# Properties predicted by machine learning (not simulated directly)

compound  symmetry  system  theory  remark  result
Pb1 Sc6 Se4  Cmcm  -  ML-r²SCAN  -  ħω_p 2.21 eV
N2 Si1 Zn1  Pna21  -  ML-r²SCAN  -  ε(0) 9.2
As4 Ge2 K1 P1  Cc  -  ML-DD-RSH-CAM with spin-orbit coupling  -  estimated E_gap 1.59 eV
In3 S2 Ti5  P-6m2  -  ML-r²SCAN, quasi-harmonic to first order  -  r²SCAN orientation-averaged coefficient of linear thermal expansion at 300 K 11.3 ppm/°C
Y7As3Se6  P-31m  -  ML-r²SCAN  -  formation energy per atom -2.03 eV atom⁻¹
Be3 Ca5 Ge2 O15  P63/mmc  -  ML-PBEsol+U  -  optical permittivity ε_opt 3.33
amorphous AlLaBaSiOxNy (Al:La:Ba:Si = 38:22:21:19, O:N = 62:38)  -  -  ML-r²SCAN+rVV10  a learned potential made the glass  Young's modulus (Y) 87 GPa
Ge2 Mg1 Mo1 O6  R3  -  ML-HSE  -  estimated E_gap 2.26 eV
Hg3AsS4Cl  P63mc  -  ML-r²SCAN  -  hole mass 1.86 m_0
W3S4  P-1  (01-1) surface  ML-RPBE  -  hydrogen adsorption energy calculated with the RPBE functional 0.05 eV
Ir4 Sn3(211) slab  I-43d  -  ML-r²SCAN  -  surface energy 1.05 J/m^2
Mn1 Sb2 Te4  P42/mbc  -  ML-r²SCAN+U  -  hole mass 0.56 m_0
Mn2 Pt9 W1  P4/mmm  -  ML-r²SCAN  -  G-modulus 99 GPa
Zr(0001)/monolayer Bi2Se3 contact  -  -  ML-r²SCAN+rVV10 with HSE06 band edges  this method failed a lab check  Schottky barrier Φn -0.47 eV
O3 Sc1 Y1  R-3  -  ML-r²SCAN  -  hole mass 3.16 m_0
Cd2 Mg1 Se3  Cc  magnesium-on-cadmium antisite defect, in the growth that favours it most  ML-r²SCAN with HSE06 band edges  further charges may be stable  formation energy with the Fermi level at midgap 0.02 eV